Estimated by a model fitted to DFT

1. 4H-SiC, zirconium on the silicon site next to a nickel interstitial: ML-predicted HSE06 complex binding energy, Zr_Si(0) + Ni_i(0) → Zr_Si–Ni_i(0) 0.51 eV
2. monoclinic HfO2, N substituting for O next to an extra K atom between lattice sites: estimated HSE06 binding energy associated with N_O(-1) + K_i(+1) → N_O–K_i(0) 0.37 eV
3. α-Al2O3, Fe on Al's site next to Ge on Al's site: ML-predicted HSE06 complex binding energy for total charge -2 -0.19 eV